{"formula": "C5H11Br2NO2PtRu", "sg": "P1, No. 1", "xc": "ML-r2SCAN+rVV10", "energy offset of the second conduction band from the first [eV]": 0.2}
{"formula": "Sn3Ge5Si2O20", "sg": "Cmm2, No. 35", "xc": "ML-r²SCAN", "energy offset of the second conduction band from the first [eV]": 1.9}
{"formula": "Rb3CaCd2F9", "sg": "P-3m1", "xc": "ML-r2SCAN+rVV10", "energy offset of the second conduction band from the first [eV]": 2.7}
{"formula": "cesium hexafluorostannate (Cs2SnF6)", "sg": "Fm-3m, No. 225", "xc": "ML-r²SCAN", "energy offset of the second conduction band from the first [eV]": 3.0}
{"formula": "C14Li11N3O4", "sg": "P2_1, No. 4", "xc": "ML-r2SCAN+rVV10", "energy offset of the second conduction band from the first [eV]": 0.0}
{"formula": "elpasolite Cs2LiLuCl6", "xc": "ML-r2SCAN+rVV10", "energy offset of the second conduction band from the first [eV]": 0.0}
{"formula": "C12H12Cl4As2O4", "sg": "C2/c", "xc": "ML-r2SCAN+rVV10", "energy offset of the second conduction band from the first [eV]": 0.0}
{"formula": "C7H15Cl3O5", "sg": "P2_1, No. 4", "xc": "ML-r2SCAN+rVV10", "energy offset of the second conduction band from the first [eV]": 0.0}
{"formula": "LiTiPS5", "sg": "P-1, No. 2", "xc": "ML-r2SCAN+rVV10", "energy offset of the second conduction band from the first [eV]": 0.1}
{"formula": "Ag2ZnSiSe3S", "sg": "P1", "xc": "ML-r2SCAN+rVV10", "energy offset of the second conduction band from the first [eV]": 1.3}
{"formula": "KRb2Tl3Pd3Br12", "sg": "Amm2, No. 38", "xc": "ML-r2SCAN+rVV10", "energy offset of the second conduction band from the first [eV]": 1.4}
{"formula": "Li2InIO6", "sg": "R3, No. 146", "xc": "ML-r²SCAN", "energy offset of the second conduction band from the first [eV]": 4.2}
{"formula": "Mg2InTaO6", "sg": "Fm-3m", "xc": "ML-r²SCAN", "energy offset of the second conduction band from the first [eV]": 0.4}
{"formula": "C15H18BrNO4S", "sg": "P2_1, No. 4", "xc": "ML-r2SCAN+rVV10", "energy offset of the second conduction band from the first [eV]": 0.0}
{"formula": "TmTb3Te6", "sg": "Cc, No. 9", "xc": "ML-r²SCAN", "energy offset of the second conduction band from the first [eV]": 0.1}
{"formula": "Ba3LuIrO6", "sg": "R-3c", "xc": "ML-r²SCAN", "energy offset of the second conduction band from the first [eV]": 0.0}
{"formula": "K5BrCl4", "sg": "I4/m", "xc": "ML-r2SCAN+rVV10", "energy offset of the second conduction band from the first [eV]": 1.5}
{"formula": "cesium dicyanamide (CsC2N3)", "sg": "P2_1/c, No. 14", "xc": "ML-r²SCAN", "energy offset of the second conduction band from the first [eV]": 0.0}
{"formula": "lanthanum vanadate (LaVO4)", "sg": "P4/nbm, No. 125", "xc": "ML-r²SCAN", "energy offset of the second conduction band from the first [eV]": 0.1}
{"formula": "Ba6LiSc4Ag3S4O10", "sg": "I4/mmm, No. 139", "xc": "ML-r²SCAN", "energy offset of the second conduction band from the first [eV]": 0.2}
{"formula": "Fr16CsK8Tl7F32", "sg": "P2/m, No. 10", "xc": "ML-r²SCAN", "energy offset of the second conduction band from the first [eV]": 0.2}
{"formula": "Na2Ba2SbAs", "sg": "P-6m2, No. 187", "xc": "ML-r2SCAN+rVV10", "energy offset of the second conduction band from the first [eV]": 0.4}
{"formula": "Be2SiC2", "sg": "P6_3mc, No. 186", "xc": "ML-r²SCAN", "energy offset of the second conduction band from the first [eV]": 0.8}
{"formula": "Cs2IF", "sg": "P4/nmm, No. 129", "xc": "ML-r2SCAN+rVV10", "energy offset of the second conduction band from the first [eV]": 0.3}